Estimated by a model fitted to DFT

{"formula": "orthorhombic yttrium trifluoride", "case": "interstitial Cr diffusion, triply positive", "xc": "ML-HSE06", "migration barrier [eV]": 1.91}
{"formula": "2H-aluminum nitride", "case": "nearest-neighbor Si(Al)–Nb(Al) pair", "xc": "ML-HSE06", "remark": "shallow levels aren't counted", "(3+/2+) triple donor level above the valence band [eV]": 2.41}
{"formula": "monoclinic zirconium dioxide", "case": "nearest-neighbor V(Zr)–Fe(Zr) pair", "xc": "surrogate HSE06", "remark": "shallow levels aren't counted", "(3-/5-) transition level above the valence band [eV]": 2.32}
{"formula": "ordered ferroelectric HZO", "case": "interstitial N diffusion, singly negative", "xc": "ML-estimated r2SCAN", "migration barrier [eV]": 0.87}
{"formula": "diamond cubic silicon", "sg": "Fd-3m", "case": "nearest-neighbor Cu(i)–Se(Si) pair", "xc": "estimated HSE06", "remark": "shallow levels aren't counted", "(2+/1+) double donor level above the valence band [eV]": 0.11}
{"formula": "zinc-blende indium(III) phosphide", "case": "nearest-neighbor H(i)–Si(P) pair", "xc": "ML-estimated HSE06", "binding energy of the complex ((Si(P)-H(i))^{×} formed from Si(P)′ + H(i)^{•}, energy released on pairing) [eV]": 0.84}
{"formula": "α-SnO", "sg": "P4/nmm", "case": "interstitial F next to interstitial Mn", "xc": "ML-estimated HSE06", "remark": "shallow levels aren't counted", "(1+/0) donor level above the valence band [eV]": 0.59}
{"formula": "2H-WSe2", "sg": "P63/mmc", "case": "F on Se's site next to La on W's site", "xc": "surrogate HSE06", "remark": "shallow levels aren't counted", "(1-/2-) double acceptor level above the valence band [eV]": 1.27}
{"formula": "diamond-cubic Ge", "sg": "Fd-3m", "case": "Pd on Ge's site next to Se on Ge's site", "xc": "ML-estimated HSE06", "binding energy of the complex ((Pd(Ge)-Se(Ge))^{••} formed from Pd(Ge)^{×} + Se(Ge)^{••}, energy released on pairing) [eV]": 0.83}
{"formula": "rutile stannic oxide", "sg": "P42/mnm", "case": "nearest-neighbor Zr(Sn)–Li(Sn) pair", "xc": "ML-HSE06", "remark": "shallow levels aren't counted", "(1+/0) donor level above the valence band [eV]": 0.6}
{"formula": "cubic gallium(III) arsenide", "case": "nearest-neighbor Cd(Ga)–B(Ga) pair", "xc": "ML-predicted HSE06", "binding energy of the complex ((B(Ga)-Cd(Ga))′ formed from B(Ga)^{×} + Cd(Ga)′, energy released on pairing) [eV]": 0.11}
{"formula": "wurtzite ZnO", "case": "B on Zn's site next to F on O's site", "xc": "ML-predicted HSE06", "binding energy of the complex (EF at the VBM, energy released on pairing) [eV]": -0.25}